Please note that all values here are machine-learned estimates of the indicated method's results, not actual calculations or measurements. Some random noise has been added.

Property: binding energy (positive if they attract) (between neutral defects); system: Ca on Si's site next to interstitial Hf in zinc-blende SiGe (F-43m, an ordered alloy); ML-estimated HSE06 value: 2.58 eV.
Entry for the Ti_Si–Al_i center in diamond cubic Si (Fd-3m): ML-estimated HSE06 pairing energy (energy cost of separating the pair) for neutral pair from neutral constituents = 1.7 eV.
For a vacancy decorated with one Al and three Sn on adjacent substitutional sites in Si (remark: all defects neutral), the ML-estimated HSE06 overall binding energy is 3.8 eV.
Using ML-estimated HSE06, we find that the binding energy of the complex for neutral defects (energy released on pairing) for a complex of magnesium at a substitutional site and zinc at a substitutional site in silicon-I is 1.32 eV.
Our ML-estimated HSE06 estimate of the binding energy of the complex for neutral defects (positive means attraction) for Li on Ge's site next to Ni on Si's site in zinc-blende SiGe (F-43m, an ordered alloy) is about 1.82 eV.
ML-estimated HSE06 association energy (neutral defects, isolated defects minus complex) for hafnium on the germanium site next to cadmium on the silicon site in zinc blende SiGe (F-43m, #216, an ordered alloy): about 0.62 eV.
What does ML-estimated HSE06 give for the interstitial trapping energy of a complex of one vacancy and one Ge on adjoining lattice sites in diamond cubic Si (Fd3̄m) with the Co_i defect attached (remark: all defects neutral)? 4.0 eV.
For the Y-Cd pair (Y_Ge–Cd_Ge) in Ge, the ML-estimated HSE06 binding energy of the complex (neutral defects, > 0 is attractive) is 1.5 eV.
Modelling the complex formed when interstitial molybdenum joins the N3V complex in diamond cubic silicon (No. 227) with ML-estimated HSE06, one finds that the interstitial detachment energy (cost of moving the added interstitial far from the cluster, all species neutral) is about 1.4 eV.
In this work, the pairing energy (positive = bound) for neutral pair from neutral constituents for the complex formed by substitutional scandium on the silicon site and substitutional magnesium on the silicon site in zinc-blende Si$_{0.5}$Ge$_{0.5}$ (an ordered alloy) at the ML-estimated HSE06 level is 0.5 eV.
The ML-estimated HSE06 functional places the neutral-interstitial binding energy for an extra sulfur atom between lattice sites held at the dopant-decorated vacancy Bi3V in diamond-cubic Ge (Fd-3m) at about 1.5 eV.
For $\mathrm{Pt_{Si}}$-$\mathrm{Al_{i}}$ in silicon-I, ML-estimated HSE06 gives the binding energy of the complex (neutral defects, positive means attraction) as about 2.5 eV.
